# Predictions of a model fitted to DFT for possibly hypothetical materials (not first-principles results)

ML-r²SCAN gives Au3LiRb2F12 (space group P63/mmc) a distance to the next conduction band of 0.01 eV. ML-r²SCAN gives TiCaTeO6 (space group P312) a distance to the next conduction band of 0.97 eV. ML-r2SCAN+rVV10 predicts that Sr14Sn3P12 (space group R3) has a distance to the next conduction band of 0.05 eV. ML-r2SCAN+rVV10 gives VLi7As4 (space group C2/c) a distance to the next conduction band of 0.07 eV.